According to ML-r2SCAN+rVV10 with HSE06 band edges, a Sb2S3(100)/Ba2OTe(001) stack has a VBO (film relative to the substrate) of -0.8 eV.
According to ML-r2SCAN+rVV10 with HSE06 band edges, a MgS(100)/SrZrN2(10-14) stack has a VBO (film relative to the substrate) of -1.0 eV.
According to ML-r2SCAN+rVV10 with HSE06 band edges, Pbcn MgTe2O5(010) on Fd-3m C(100) has a VBO (film relative to the substrate) of 0.1 eV.
According to ML-r2SCAN+rVV10 with HSE06 band edges, an AlNbO4(001)/InAs(100) stack has a VBO (film relative to the substrate) of -4.2 eV.
At the ML-r2SCAN+rVV10 with HSE06 band edges level, a Ca2SnO4(101)/AlGaAs2(100) [zincblende (110)] stack, lattice match 2 shows a VBO (film relative to the substrate) of -2.6 eV.
According to ML-r2SCAN+rVV10 with HSE06 band edges, a SrSi6N8(010)/PbTi3O7(001) stack has a VBO (film relative to the substrate) of 0.9 eV.
According to ML-r2SCAN+rVV10 with HSE06 band edges, Fm-3m Li2O(111) on R-3m Sb2Te3(0001) has a VBO (film relative to the substrate) of -0.8 eV.
According to ML-r2SCAN+rVV10 with HSE06 band edges, a Na3Sb(10-10)/BiI3(0001) stack has a VBO (film relative to the substrate) of 2.4 eV.
At the ML-r2SCAN+rVV10 with HSE06 band edges level, a Sc2S3(001)/RbYS2(10-14) stack shows a VBO (film relative to the substrate) of 0.3 eV.
At the ML-r2SCAN+rVV10 with HSE06 band edges level, a CsS(011)/CuGaS2(101) stack shows a VBO (film relative to the substrate) of 0.3 eV.
At the ML-r2SCAN+rVV10 with HSE06 band edges level, a tetragonal GeO2(100)/Rb2TeCl6(110) stack shows a VBO (film relative to the substrate) of -1.7 eV.
According to ML-r2SCAN+rVV10 with HSE06 band edges, a FeP2(101)/Ba3As2O8(01-12) stack has a VBO (film relative to the substrate) of 3.3 eV.
According to ML-r2SCAN+rVV10 with HSE06 band edges, a BP(110)/AgTaF6(110) stack has a VBO (film relative to the substrate) of 2.0 eV.
According to ML-r2SCAN+rVV10 with HSE06 band edges, a SrMg2Bi2(0001)/InSe(0001) (P-6m2) stack has a VBO (film relative to the substrate) of 1.9 eV.
According to ML-r2SCAN+rVV10 with HSE06 band edges, a CuCl(110)/Ge(110) stack, lattice match 3 has a VBO (film relative to the substrate) of -1.2 eV.
At the ML-r2SCAN+rVV10 with HSE06 band edges level, an Ag2ZnSnS4(103)/cubic GeTe(100) stack shows a VBO (film relative to the substrate) of -1.2 eV.
According to ML-r2SCAN+rVV10 with HSE06 band edges, an AuBr(001)/CaSO4(100) stack has a VBO (film relative to the substrate) of 3.0 eV.
At the ML-r2SCAN+rVV10 with HSE06 band edges level, an ilmenite-type CaSnO3(0001)/In4Te3(010) stack shows a VBO (film relative to the substrate) of -2.9 eV.
According to ML-r2SCAN+rVV10 with HSE06 band edges, Fddd RuAl2(001) on Fm-3m Na2Te(111) has a VBO (film relative to the substrate) of 2.3 eV.
At the ML-r2SCAN+rVV10 with HSE06 band edges level, a TaON(100)/NaLuS2(10-14) stack shows a VBO (film relative to the substrate) of -1.4 eV.
According to ML-r2SCAN+rVV10 with HSE06 band edges, Fm-3m Rb2PbCl6(110) on P21/c Ba2Bi2O5(10-1) has a VBO (film relative to the substrate) of -1.9 eV.
According to ML-r2SCAN+rVV10 with HSE06 band edges, a KHoS2(0001)/Ba3As2O8(0001) stack (remark: 4f levels left out) has a VBO (film relative to the substrate) of 2.4 eV.
At the ML-r2SCAN+rVV10 with HSE06 band edges level, a CuCrO2(1-102)/NaBr(100) stack shows a VBO (film relative to the substrate) of 1.6 eV.
At the ML-r2SCAN+rVV10 with HSE06 band edges level, a Ca2SiO4(100)/CdCN2(01-12) stack shows a VBO (film relative to the substrate) of -1.3 eV.